Values estimated by a neural network for known or invented materials:

ML-r²SCAN gives orthorhombic Mg1 S4 Zn3 (#31) (calculated at 300 K) a lattice thermal conductivity of 17.1 W/(m K). ML-r²SCAN gives HfI2Br (C2/m) (at 300 K) a lattice thermal conductivity of 1.61 W/(m K). ML-r²SCAN predicts that monoclinic F6 K2 Pd1 (#9) (calculated at 300 K) has a lattice thermal conductivity of 0.77 W/(m K). ML-r²SCAN gives triclinic Al1 Li1 O8 Si3 (#2) (calculated at 300 K) a lattice thermal conductivity of 2.41 W/(m K). ML-r2SCAN+U predicts that monoclinic As2 N2 Ni1 O15 V2 (#14) (calculated at 300 K) has a lattice thermal conductivity of 1.86 W/(m K). ML-r²SCAN gives monoclinic Al1 Na1 O8 Te2 (#15) (calculated at 300 K) a lattice thermal conductivity of 5.4 W/(m K). ML-r2SCAN+U gives Mn3Bi2Si3O12 (Ia-3d) (at 300 K) a lattice thermal conductivity of 1.17 W/(m K). ML-r²SCAN gives hexagonal At2 Nd1 O2 Tb1 (#186) (calculated at 300 K) a lattice thermal conductivity of 3.7 W/(m K). ML-r2SCAN+U gives monoclinic Li1 Mn1 O2 Rb1 (#12) (calculated at 300 K) a lattice thermal conductivity of 2.21 W/(m K). ML-r²SCAN gives triclinic Al8 As4 Mg1 O22 W1 (#2) (calculated at 300 K) a lattice thermal conductivity of 10.1 W/(m K). ML-r2SCAN+U predicts that tetragonal Cu2 Fe5 O19 Sc7 (#137) (calculated at 300 K) has a lattice thermal conductivity of 4.6 W/(m K). ML-r²SCAN gives rhombohedral Be1 In2 O6 Ti1 (#146) (calculated at 300 K) a lattice thermal conductivity of 7.5 W/(m K). ML-r²SCAN gives rhombohedral Ba1 Ca1 F4 (#166) (calculated at 300 K) a lattice thermal conductivity of 2.97 W/(m K). ML-r2SCAN+U predicts that orthorhombic Co1 O4 V1 (#62) (calculated at 300 K) has a lattice thermal conductivity of 19.5 W/(m K). ML-r2SCAN+rVV10 predicts that KNdP4O12 (C2/c) (at 300 K) has a lattice thermal conductivity of 1.17 W/(m K). ML-r²SCAN gives orthorhombic Cs1 F1 O1 Zn1 (#62) (calculated at 300 K) a lattice thermal conductivity of 1.02 W/(m K).